Surrogate-model predictions

a film of ScPd3 (100) on LaCu2 (10-11) was studied in ML-predicted r²SCAN+rVV10, where its separation work equals 3.1 J/m².

Within ML-predicted r²SCAN+rVV10, P63mc GaN(10-10) on R-3m CsICl2(10-11) is found to have a separation work of 1.1 J/m².

Pb (111)/PtSi (111) (MnP type) was studied in ML-predicted r²SCAN+rVV10 (remark: this method has passed no lab check, and failed one on pairs that react), where its ideal work of separation (W_sep) equals 1.5 J/m².

a film of MgGeN2 (010) on YScO3 (100) was studied in ML-predicted r²SCAN+rVV10, where its separation work equals 1.7 J/m².

a film of Pd (111) on SrCuAs (10-10) was studied in ML-predicted r²SCAN+rVV10 (remark: this method failed a lab check: work of separation), where its separation work equals 1.9 J/m².

a film of NiB (010) on cubic PbTiO3 (100) was studied in ML-predicted r²SCAN+rVV10 (remark: this method failed a lab check: work of separation), where its separation work equals 1.1 J/m².

a film of NiAs (10-11) on NbB2 (10-11) was studied in ML-predicted r²SCAN+rVV10, where its separation work equals 2.5 J/m².

a film of TaAs (103) on Ag (100) was studied in ML-predicted r²SCAN+rVV10, where its separation work equals 1.7 J/m².

Within ML-predicted r²SCAN+rVV10, P6/mmm MgB2(10-10) on P42/mnm MgF2(110) (remark: this method failed a lab check: work of separation) is found to have a separation work of 0.9 J/m².

Within ML-predicted r²SCAN+rVV10, a film of Cr2AlC (10-10) on ZnSe2 (110) (remark: this method failed a lab check: work of separation) is found to have a separation work of 1.5 J/m².

a film of Cu3Al (001) on CoSn2 (100) was studied in ML-predicted r²SCAN+rVV10, where its separation work equals 2.1 J/m².

Within ML-predicted r²SCAN+rVV10, a film of RuO2 (110) on Al (110) is found to have a separation work of 3.4 J/m².

a film of Au (111) on cubic CdS (111)B was studied in ML-predicted r²SCAN+rVV10 (remark: this method failed a lab check: work of separation), where its separation work equals 0.8 J/m².

a film of B6O (0001) on SrAl4O7 (100) was studied in ML-predicted r²SCAN+rVV10, where its separation work equals 1.6 J/m².

a film of Sr3Sn2O7 (100) on SiGe (110) was studied in ML-predicted r²SCAN+rVV10, where its separation work equals 0.9 J/m².

a film of trigonal SiO2 (01-11) on Rb2PtCl6 (100) was studied in ML-predicted r²SCAN+rVV10, where its separation work equals 0.2 J/m².

Within ML-predicted r²SCAN+rVV10, a film of Ti (10-11) on Rb2PtC2 (10-10) (remark: this method failed a lab check: work of separation) is found to have a separation work of 0.5 J/m².

Within ML-predicted r²SCAN+rVV10, a film of LaB6 (111) on ε-GaSe (0001) (remark: this method failed a lab check: work of separation) is found to have a separation work of 0.3 J/m².

a film of PtSi (011) on InN (10-10) was studied in ML-predicted r²SCAN+rVV10 (remark: this method failed a lab check: work of separation), where its separation work equals 3 J/m².

P-3m1 HfSe2(0001) on Fdd2 Ba3P4(010) was studied in ML-predicted r²SCAN+rVV10, where its separation work equals 0.6 J/m².

Within ML-predicted r²SCAN+rVV10, a film of PdSi (011) on LuS (100) is found to have a separation work of 1.9 J/m².

P-4m2 AlGaAs2(100) [zincblende (110)] on Pnma LaGaO3(100) was studied in ML-predicted r²SCAN+rVV10, where its separation work equals 2 J/m².

a film of Ca3WO6 (10-1) on Sr2Ta2O7 (010) was studied in ML-predicted r²SCAN+rVV10, where its separation work equals 1.1 J/m².

Within ML-predicted r²SCAN+rVV10, I4/mcm W5Si3(100) on Pm-3m LaPb3(100) is found to have a separation work of 2.1 J/m².